The numbers that follow are not calculations or measurements: all are machine-learned estimates of what the specified method would give. Some random noise has been added.

Turning to the 1NN complex of an interstitial Al atom with a single B interstitial in Ge, the surrogate HSE06 binding energy (energy released when two neutral defects form a neutral pair) amounts to about 2.41 eV.
If surrogate r2SCAN is used for the Ta2B/Si(110) interface with the Pd_i defect (remark: an idealized interface), the resulting interface segregation energy (lowest-energy interface site minus semiconductor bulk site) is -1.8 eV.
Estimated dopant segregation energy (positive if the dopant prefers the semiconductor interior to every interface site) for a single Cl interstitial at the interface of Si(001) with an overlayer of LaGa2 (remark: an idealized interface) (surrogate r2SCAN): -4.12 eV.
For an empty Si lattice site in hafnon, HfSiO4 after capturing one Cu atom in an interstitial position (remark: all defects neutral), we find the surrogate HSE06 pairwise binding energy to be 8.4 eV.
